Properties predicted by machine learning for known or invented materials.

Q: What does ML-r²SCAN give for orthorhombic Y2CoIr (Amm2, orthorhombic)?
A: The bulk modulus is 90 GPa.